ML estimates for materials that may not exist (not first-principles results)

Task: estimate the ML-r²SCAN result for YScO$_2$S (space group P2$_1$/m).
Answer: low-frequency dielectric constant 14.8

Task: estimate the ML-r2SCAN and r2SCAN+rVV10 result for Ga(SH)S (space group Pnma).
Answer: low-frequency dielectric constant 8.2

Q: What does ML-r²SCAN give for Cs2O2 (space group Immm)?
A: The low-frequency dielectric constant is 7.7.

Task: estimate the ML-r²SCAN result for Y$_7$ScBi$_4$O$_{18}$ (space group P1).
Answer: low-frequency dielectric constant 18.5